{"formula": "3C-SiC(110)/In interface", "xc": "ML-r2SCAN with HSE06 band edges", "remark": "this method failed a lab check", "n-type Schottky barrier height [eV]": 0.69}
{"formula": "ZnSe(001)/IrGa interface", "xc": "ML-r2SCAN with HSE06 band edges", "remark": "this method failed a lab check", "n-type Schottky barrier height [eV]": 1.06}
{"formula": "GaN(0001̄)/Pt₂Si interface", "xc": "ML-r2SCAN with HSE06 band edges", "remark": "this method failed a lab check", "n-type Schottky barrier height [eV]": 1.02}
{"formula": "Ge(100)/TiSe interface", "xc": "ML-r2SCAN with HSE06 band edges", "remark": "this method failed a lab check", "n-type Schottky barrier height [eV]": 0.67}
{"formula": "GaN(0001)/WNi₄ interface", "xc": "ML-r2SCAN with HSE06 band edges", "remark": "this method failed a lab check", "n-type Schottky barrier height [eV]": 1.06}
{"formula": "ZrRu2 on β-Ga2O3(100)", "xc": "ML-r2SCAN with HSE06 band edges", "remark": "this method failed a lab check", "n-type Schottky barrier height [eV]": 0.24}
{"formula": "3C-SiC(100)/Ni₂In₃ interface", "xc": "ML-r2SCAN with HSE06 band edges", "remark": "this method failed a lab check", "n-type Schottky barrier height [eV]": 0.68}
{"formula": "HfSn on c-BN(110)", "xc": "ML-r2SCAN with HSE06 band edges", "remark": "this method failed a lab check", "n-type Schottky barrier height [eV]": 3.07}
{"formula": "WRh3 on AlP(001)", "xc": "ML-r2SCAN with HSE06 band edges", "remark": "this method failed a lab check", "n-type Schottky barrier height [eV]": 0.77}
{"formula": "4H-SiC(0001)/VNi₂Ga interface", "xc": "ML-r2SCAN with HSE06 band edges", "remark": "this method failed a lab check", "n-type Schottky barrier height [eV]": 1.01}
{"formula": "CdS(101̄0)/TiSi interface", "xc": "ML-r2SCAN with HSE06 band edges", "remark": "this method failed a lab check", "n-type Schottky barrier height [eV]": 0.15}
{"formula": "Si(111)/Fe₃Si interface, with segregated Er", "xc": "ML-r2SCAN with HSE06 band edges", "remark": "this method failed a lab check; 4f levels left out", "n-type Schottky barrier height [eV]": 0.23}
{"formula": "ZrVSi on 3C-SiC(001)", "xc": "ML-r2SCAN with HSE06 band edges", "remark": "this method failed a lab check", "n-type Schottky barrier height [eV]": 0.39}
{"formula": "6H-SiC(0001̄)/Hf₂Cu interface", "xc": "ML-r2SCAN with HSE06 band edges", "remark": "this method failed a lab check", "n-type Schottky barrier height [eV]": 0.76}
{"formula": "ZnO(101̄0)/NiSb interface", "xc": "ML-r2SCAN with HSE06 band edges", "remark": "this method failed a lab check", "n-type Schottky barrier height [eV]": 0.13}
{"formula": "ZnO(0001̄)/NbAl₃ interface", "xc": "ML-r2SCAN with HSE06 band edges", "remark": "this method failed a lab check", "n-type Schottky barrier height [eV]": -0.23}
{"formula": "3C-SiC(100)/Ag₃Sb interface", "xc": "ML-r2SCAN with HSE06 band edges", "remark": "this method failed a lab check", "n-type Schottky barrier height [eV]": 0.41}
{"formula": "c-BN(001)/NbIr interface", "xc": "ML-r2SCAN with HSE06 band edges", "remark": "this method failed a lab check", "n-type Schottky barrier height [eV]": 3.43}
{"formula": "Zr2Pd on c-BN(001)", "xc": "ML-r2SCAN with HSE06 band edges", "remark": "this method failed a lab check", "n-type Schottky barrier height [eV]": 3.21}
{"formula": "F-terminated diamond(111)/YC₂ interface", "xc": "ML-r2SCAN with HSE06 band edges", "remark": "this method failed a lab check", "n-type Schottky barrier height [eV]": 0.67}
{"formula": "GaN(0001)/ZrSi₂ interface", "xc": "ML-r2SCAN with HSE06 band edges", "remark": "this method failed a lab check", "n-type Schottky barrier height [eV]": 0.53}
{"formula": "AlGaSb₂(001)/V₃Rh interface", "xc": "ML-r2SCAN with HSE06 band edges", "remark": "this method failed a lab check", "n-type Schottky barrier height [eV]": 0.60}
{"formula": "Si(100)/Lu interface, with segregated Mg", "xc": "ML-r2SCAN with HSE06 band edges", "remark": "this method failed a lab check", "n-type Schottky barrier height [eV]": 0.10}
{"formula": "Si(100)/Be₅Au interface, with segregated O", "xc": "ML-r2SCAN with HSE06 band edges", "remark": "this method failed a lab check", "n-type Schottky barrier height [eV]": 0.49}
{"formula": "SiGe(110)/ErS interface", "xc": "ML-r2SCAN with HSE06 band edges", "remark": "this method failed a lab check; 4f levels left out", "n-type Schottky barrier height [eV]": 0.96}
{"formula": "RuSb on GaN(000-1)", "xc": "ML-r2SCAN with HSE06 band edges", "remark": "this method failed a lab check", "n-type Schottky barrier height [eV]": 1.69}
{"formula": "Si(111)/Hf₂Ga₃ interface, with segregated Ti", "xc": "ML-r2SCAN with HSE06 band edges", "remark": "this method failed a lab check", "n-type Schottky barrier height [eV]": 0.37}
{"formula": "ZrZn2 on Si(110)", "xc": "ML-r2SCAN with HSE06 band edges", "remark": "this method failed a lab check", "n-type Schottky barrier height [eV]": 0.32}
{"formula": "β-Ga₂O₃(100)/PtZn interface", "xc": "ML-r2SCAN with HSE06 band edges", "remark": "this method failed a lab check", "n-type Schottky barrier height [eV]": 0.51}
{"formula": "InGaAs₂(001)/WIr₃ interface", "xc": "ML-r2SCAN with HSE06 band edges", "remark": "this method failed a lab check", "n-type Schottky barrier height [eV]": -0.01}
{"formula": "6H-SiC(0001)/RhO₂ interface", "xc": "ML-r2SCAN with HSE06 band edges", "remark": "this method failed a lab check", "n-type Schottky barrier height [eV]": 1.62}
{"formula": "AlGaN₂(0001)/W₂B interface", "xc": "ML-r2SCAN with HSE06 band edges", "remark": "this method failed a lab check", "n-type Schottky barrier height [eV]": 1.44}